compound; symmetry; case; theory; remark; result
SbTePF₈; Pmmm; -; ML-HSE06; -; high-frequency dielectric constant ε_∞ 2.27
α-In₂Se₃ monolayer (tetrahedral In down) supported on Mg (0001); -; -; ML-r2SCAN+rVV10; -; unrelaxed W_sep 1.00 J m⁻²
In0.1875Ga0.8125As/In0.0625Ga0.9375Sb on GaSb(001); -; -; ML-HSE06 + SOC; this method failed a lab check; conduction band lineup (second layer measured from the first layer) 0.75 eV
K₂₉Zr₂₅Se₄₆ glass; -; -; ML-r2SCAN; a learned potential made the glass; static relative permittivity 14.9
Al₀.₅₈Si₀.₄₂O₀.₈₂N₀.₅₉₄ glass; -; -; ML-r2SCAN; a learned potential made the glass; static relative permittivity 8.3
Si₂Au₂O₇; Fd-3m; -; ML-HSE06; -; high-frequency dielectric constant ε_∞ 5.26
Hf₄CoZn₃; P4/mmm; neutral V_Zn, zinc-rich environment; ML-r2SCAN; -; ΔE_f 1.77 eV
PdPtGeGa; R-3m; -; ML-r2SCAN; -; Drude plasma frequency 6.25 eV
PtTeSe; P3m1; -; ML-r2SCAN+rVV10; -; Drude plasma frequency 3.28 eV
PbSn2O6; C2/m; -; ML-r2SCAN; -; ε(0) 13.0
La₂Y₃P₅; R3; -; ML-r2SCAN, quasi-harmonic to first order; -; α_V/3 at 300 K (r2SCAN) 9.5 10⁻⁶/K
Rh₄ZnPd₂ (201); P4/mmm; -; ML-r2SCAN; -; specific surface energy 1.88 J m⁻²
Rb₃CoGe₂F₉; P2₁/c; -; ML-r2SCAN; -; G 11.9 GPa
GaSiGeMo₂PtS₅; C2/c; -; ML-r2SCANh; -; ε(0) 17.1
film of P-3m1 CaMg₂N₂ (0001) on I-42d CuInS₂ (110); -; -; ML-r2SCAN+rVV10 with HSE06 band edges; -; valence band lineup (film measured from the substrate) -0.05 eV
LuLaGa6; P63/mmc; -; ML-r2SCAN; -; heat of formation -0.55 eV per atom
Zr₀.₇₁Sr₀.₂₉O₀.₈₀₂N₀.₆₀₅ glass; -; -; ML-r2SCAN with HSE06's shift; "a learned potential made the glass; this method failed a lab check"; estimated Tauc band gap 3.17 eV
LaTaO4; I222; -; ML-r2SCAN, quasi-harmonic to first order; -; α_V/3 at 300 K (r2SCAN) 9.0 10⁻⁶/K
Co3ZnIn2; P4/mmm; -; ML-r2SCAN; -; Drude plasma frequency 3.01 eV
Sn₀.₈₇Ca₀.₁₃O₁.₄₇₉N₀.₂₆₁ glass; -; -; ML-r2SCAN+rVV10; a learned potential made the glass; mass per unit volume 6.17 g/cc
VSi₂ (001); Fddd; -; ML-PBEsol; -; work function 4.12 eV
Ge₆In₈Se₆₆Te₂₀ glass; -; -; ML-r2SCAN+rVV10; a learned potential made the glass; ΔE_f -0.08 eV per atom
Ag2V4O11; C2/m; -; ML-r2SCAN; -; estimated electronic band gap 0.86 eV
Hf₆Cu₈Bi₃As₄; P-4m2; -; ML-r2SCAN; -; electron-phonon resistivity at 300 K 35.0 μΩ cm